* F3HNi4Pd3 in No. 123: ML-r²SCAN shear modulus 41 GPa